Estimated by a model fitted to DFT

ML-estimated HSE06 gives Zr on Ga's site next to Zr on Ga's site in wurtzite GaN a pair binding energy at total charge +1 of -0.11 eV.

ML-predicted HSE06 predicts that Al on Zr's site next to W on Hf's site in Hf0.5Zr0.5O2 in hafnia's polar orthorhombic form, with Hf and Zr in alternate (001) planes has a fixed-charge binding energy for Al_Zr(-1) + W_Hf(-3) → Al_Zr–W_Hf(-4) of -0.18 eV.

ML-estimated HSE06 gives the nearest-neighbour pair of a single Al atom replacing Si and the Ga_N substitutional defect in β-Si3N4 (remark: shallow levels aren't counted) a +3/+2 level relative to the VBM of 0.84 eV.

ML-HSE06 predicts that substitutional Ag on the Zr site as a nearest neighbour of the C_O substitutional defect in monoclinic ZrO2 has a charge-conserving binding energy for Ag_Zr(-1) + C_O(+6) → Ag_Zr–C_O(+5) of 2.71 eV.

estimated HSE06 gives the Li_i-Li_i pair in diamond cubic Si (remark: shallow levels aren't counted) a +2/0 charge-state transition energy above the VBM of 0.96 eV.

ML-estimated HSE06 gives the Li_Al-Cr_i pair in α-Al2O3 an association energy for Li_Al(-2) + Cr_i(+1) → Li_Al–Cr_i(-1) of 1.47 eV.

ML-HSE06 predicts that fluorine substituting for carbon paired with a phosphorus atom occupying a silicon site in 3C-SiC [F-43m] (remark: shallow levels aren't counted) has a transition level for +1/0 relative to the VBM of 2.05 eV.

ML-HSE06 predicts that Ti on Ga's site next to interstitial Cr in zinc-blende GaSb has an energy lowering upon pairing, Ti_Ga(+1) + Cr_i(+1) → Ti_Ga–Cr_i(+2) of -0.05 eV.

ML-estimated HSE06 predicts that the Y_B-Co_i pair in zinc-blende BN (remark: shallow levels aren't counted) has a +2/+1 level below the conduction band minimum of 3.84 eV.

ML-estimated HSE06 predicts that the Cu_i-K_i pair in monoclinic HfO2 has a defect-pair binding energy for Cu_i(+3) + K_i(+1) → Cu_i–K_i(+4) of -0.42 eV.

estimated HSE06 predicts that a complex of one Si atom in place of a host Ge atom and La on the Ge sublattice at nearest-neighbour separation in argutite (GeO2) has a binding energy (positive if they attract) (Fermi level at the valence band's top) of 0.46 eV.

ML-HSE06 predicts that a nearest-neighbor pair of a Lu atom occupying an Al site and substitutional F on the O sublattice in rhombohedral LaAlO3 [R-3c] has a binding energy for F_O(+1) + Lu_Al(+1) → F_O–Lu_Al(+2) of 0.08 eV.

ML-estimated HSE06 predicts that a single S atom replacing N paired with Ga at a site normally held by N at nearest-neighbour distance in wurtzite AlN (remark: shallow levels aren't counted) has a location of ε(+1/0) above the valence band edge of 3.22 eV.

ML-HSE06 gives an interstitial H atom next to substitutional N on the Si site in zinc-blende SiGe (an ordered alloy) a binding energy of the complex formed via N_Si(0) + H_i(-1) → N_Si–H_i(-1) of 1.22 eV.

ML-HSE06 gives the Li_i defect immediately neighbouring the H interstitial in zinc-blende GaAs [F-43m] (remark: shallow levels aren't counted) a E(+2/0) − E_VBM of 0.39 eV.

ML-estimated HSE06 gives P occupying one Ga site next to substitutional Lu on the Zn site in crystalline InGaZnO4, with Ga and Zn ordered in rows a pair binding energy (Lu_Zn(+1) + P_Ga(0) → Lu_Zn–P_Ga(+1)) of 0.32 eV.

ML-estimated HSE06 predicts that a complex of Mg substituting for W and Y on the W site in 2H-WS2 [P63/mmc] has a binding energy (positive if they attract) (Fermi level at the valence band's top) of 1.43 eV.

ML-predicted HSE06 gives one Ga atom in place of a host In atom directly beside Li occupying one In site in bixbyite In2O3 a complex binding energy with E_F at the conduction band's bottom of 0.05 eV.

ML-estimated HSE06 gives the interstitial Ta atom in the +2 charge state in Sc2O3 (bixbyite) a hopping barrier for long-range diffusion of 2.29 eV.

ML-estimated HSE06 predicts that a nearest-neighbor pair of a Ga atom at an interstitial site and interstitial Co in β-Ga2O3 (remark: shallow levels aren't counted) has a ε(+4/+2) above the valence band maximum of 3.12 eV.

ML-HSE06 predicts that the Ti_Mo-Ti_Mo complex in 2H-MoS2 [P63/mmc] (remark: shallow levels aren't counted) has an energy of the -2/-3 transition above the valence band top of 1.26 eV.

ML-predicted HSE06 predicts that a N interstitial beside substitutional Mg on the Si sublattice in hafnon, HfSiO4 has a stabilization energy of the pair in Mg_Si(-1) + N_i(+2) → Mg_Si–N_i(+1) of 3.02 eV.

ML-HSE06 gives a nearest-neighbor pair of an extra, interstitial nickel atom and an extra, interstitial carbon atom in C [Fd-3m] (remark: shallow levels aren't counted) a 0/-1 level below the conduction band minimum of 1.55 eV.

ML-HSE06 gives Be on Ce's site next to Sr on Ce's site in ceria (CeO2) [Fm-3m] a binding energy evaluated at mid-gap of -0.03 eV.

ML-estimated HSE06 gives the Si_Ca-Cu_i complex in fluorite CaF2 a binding energy of the pair in charge state -3 of 1.78 eV.

ML-predicted HSE06 predicts that the first-neighbour pair formed by a single C atom replacing Ge and a single Cr interstitial in Ge-I (remark: shallow levels aren't counted) has a +1/0 thermodynamic level (from VBM) of 0.49 eV.

ML-HSE06 hybrid DFT gives a strontium-on-lanthanum substitution neighboring a vanadium interstitial defect in hexagonal lanthanum(III) oxide a binding energy (positive if they attract) (Sr_La(-1) + vanadium_i(+3) → Sr_La–vanadium_i(+2)) of 0.72 eV.

ML-HSE06 gives the Cl_O-Ga_Sn pair in rutile SnO2 (remark: shallow levels aren't counted) a depth of the +1/0 level below the CBM of 2.22 eV.

surrogate HSE06 gives Ge occupying one Mg site as a nearest neighbour of Ga occupying one Mg site in MgO [Fm-3m] (remark: shallow levels aren't counted) a position of the +1/-1 level above the VBM of 5.45 eV.

ML-estimated r2SCAN predicts that O-site Te with an adjacent O vacancy with charge 0 in garnet Y3Al5O12 has a migration barrier of 3.86 eV.

ML-r2SCAN gives C_Ni + V_Ni complex in NiSi (orthorhombic) a migration energy of 2.19 eV.

ML-predicted HSE06 predicts that Sn substituting for Zn in the first coordination shell of substitutional Y on the Zn site in zincite (ZnO) (remark: shallow levels aren't counted) has a thermodynamic charge transition level (+2/+1) from the valence band of 2.08 eV.